Approximate values from a learned model (not first-principles results)

When the a-SiO2/a-HfO2 interface with In–Tc oxide interlayer (cation ratio 75:25) is calculated with ML-r2SCAN meta-GGA (remark: a learned potential made the glass; this method failed a lab check; the HfO2 is largely crystalline), the shift in threshold voltage is -0.157 V. When the a-SiO2/a-HfO2 interface with Mg–Th oxide interlayer (cation ratio 50:50) is calculated with ML-r2SCAN meta-GGA (remark: a learned potential made the glass; this method failed a lab check; the HfO2 is largely crystalline), the shift in threshold voltage is -0.342 V. When the a-SiO2/a-HfO2 interface with Mo–La oxide interlayer (cation ratio 50:50) is calculated with ML-r2SCAN meta-GGA (remark: a learned potential made the glass; this method failed a lab check; the HfO2 is largely crystalline), the shift in threshold voltage is -0.439 V. We ran ML-r2SCAN meta-GGA on the a-SiO2/a-HfO2 interface with Sc–Tc oxide interlayer (cation ratio 50:50) (remark: a learned potential made the glass; this method failed a lab check; the HfO2 is largely crystalline) and found that its shift in threshold voltage is -0.217 V. We ran ML-r2SCAN meta-GGA on amorphous SiO2/HfO2 with an oxide layer of 50% Be and 50% Tc (remark: a learned potential made the glass; this method failed a lab check; the HfO2 is largely crystalline) and found that its shift in threshold voltage is -0.084 V. We ran ML-r2SCAN meta-GGA on the a-SiO2/a-HfO2 interface with Ta–Cs oxide interlayer (cation ratio 75:25) (remark: a learned potential made the glass; this method failed a lab check; the HfO2 is largely crystalline) and found that its shift in threshold voltage is -0.804 V. We ran ML-r2SCAN meta-GGA on amorphous SiO2/HfO2 with an oxide layer of Bi, at 3.6×10¹⁴ cations/cm² (remark: a learned potential made the glass; this method failed a lab check; the HfO2 is largely crystalline) and found that its shift in threshold voltage is -0.719 V. We ran ML-r2SCAN meta-GGA on amorphous SiO2/HfO2 with an oxide layer of 50% Nd and 50% Ta (remark: a learned potential made the glass; this method failed a lab check; the HfO2 is largely crystalline) and found that its shift in threshold voltage is -0.300 V. When the a-SiO2/a-HfO2 interface with Ag–Ge oxide interlayer (cation ratio 50:50) is calculated with ML-r2SCAN meta-GGA (remark: a learned potential made the glass; this method failed a lab check; the HfO2 is largely crystalline), the shift in threshold voltage is -0.710 V. We ran ML-r2SCAN meta-GGA on the a-SiO2/a-HfO2 interface with La–Rb oxide interlayer (cation ratio 75:25) (remark: a learned potential made the glass; this method failed a lab check; the HfO2 is largely crystalline) and found that its shift in threshold voltage is -1.021 V. When an amorphous SiO2/HfO2 stack with a layer of yttrium oxide at a cation areal density of 3.6×10¹⁴ cm⁻² is calculated with ML-r2SCAN meta-GGA (remark: a learned potential made the glass; this method failed a lab check; the HfO2 is largely crystalline), the shift in threshold voltage is -0.389 V. When amorphous SiO2/HfO2 with an oxide layer of 75% Be and 25% Mo is calculated with ML-r2SCAN meta-GGA (remark: a learned potential made the glass; this method failed a lab check; the HfO2 is largely crystalline), the shift in threshold voltage is 0.077 V. We ran ML-r2SCAN meta-GGA on the a-SiO2/a-HfO2 interface with Lu–W oxide interlayer (cation ratio 50:50) (remark: a learned potential made the glass; this method failed a lab check; the HfO2 is largely crystalline) and found that its shift in threshold voltage is -0.099 V. We ran ML-r2SCAN meta-GGA on the a-SiO2/a-HfO2 interface with Ti–La oxide interlayer (cation ratio 75:25) (remark: a learned potential made the glass; this method failed a lab check; the HfO2 is largely crystalline) and found that its shift in threshold voltage is -0.219 V. We ran ML-r2SCAN meta-GGA on the a-SiO2/a-HfO2 interface with Sr–Ti oxide interlayer (cation ratio 75:25) (remark: a learned potential made the glass; this method failed a lab check; the HfO2 is largely crystalline) and found that its shift in threshold voltage is -0.921 V. When the a-SiO2/a-HfO2 interface with Pa–Al oxide interlayer (cation ratio 75:25) is calculated with ML-r2SCAN meta-GGA (remark: a learned potential made the glass; this method failed a lab check; the HfO2 is largely crystalline), the shift in threshold voltage is -0.107 V. When the a-SiO2/a-HfO2 interface with Be–Mg oxide interlayer (cation ratio 50:50) is calculated with ML-r2SCAN meta-GGA (remark: a learned potential made the glass; this method failed a lab check; the HfO2 is largely crystalline), the shift in threshold voltage is -0.148 V. When amorphous SiO2/HfO2 with an oxide layer of 50% Ba and 50% Po is calculated with ML-r2SCAN meta-GGA (remark: a learned potential made the glass; this method failed a lab check; the HfO2 is largely crystalline), the shift in threshold voltage is -1.226 V. We ran ML-r2SCAN meta-GGA on the a-SiO2/a-HfO2 interface with Lu–Nb oxide interlayer (cation ratio 50:50) (remark: a learned potential made the glass; this method failed a lab check; the HfO2 is largely crystalline) and found that its shift in threshold voltage is -0.066 V. We ran ML-r2SCAN meta-GGA on the a-SiO2/a-HfO2 interface with Zr–Ag oxide interlayer (cation ratio 75:25) (remark: a learned potential made the glass; this method failed a lab check; the HfO2 is largely crystalline) and found that its shift in threshold voltage is -0.425 V. When the a-SiO2/a-HfO2 interface with Ta–Ce oxide interlayer (cation ratio 75:25) is calculated with ML-r2SCAN meta-GGA (remark: a learned potential made the glass; this method failed a lab check; the HfO2 is largely crystalline), the shift in threshold voltage is -0.384 V. We ran ML-r2SCAN meta-GGA on the a-SiO2/a-HfO2 interface with Mg–B oxide interlayer (cation ratio 75:25) (remark: a learned potential made the glass; this method failed a lab check; the HfO2 is largely crystalline) and found that its shift in threshold voltage is -0.288 V. We ran ML-r2SCAN meta-GGA on the a-SiO2/a-HfO2 interface with Rb–Mg oxide interlayer (cation ratio 75:25) (remark: a learned potential made the glass; this method failed a lab check; the HfO2 is largely crystalline) and found that its shift in threshold voltage is -1.785 V. When the a-SiO2/a-HfO2 interface with Mg–Pr oxide interlayer (cation ratio 75:25) is calculated with ML-r2SCAN meta-GGA (remark: a learned potential made the glass; this method failed a lab check; the HfO2 is largely crystalline), the shift in threshold voltage is -0.435 V.